Estimates from a network trained on simulations for possibly hypothetical materials (not calculations)

Calculations on an orthorhombic CsPbBr3 (010)/SnS2 (0001) heterostructure with ML-r2SCAN+rVV10 with HSE06 band edges yield a valence-band offset (CsPbBr3 minus SnS2) of 1.73 eV.
Calculations on R-3c AlF3(0001) on Cmcm La3TaO7(110), fit 3 with ML-r2SCAN+rVV10 with HSE06 band edges yield a valence-band offset (AlF3 minus La3TaO7) of -4.98 eV.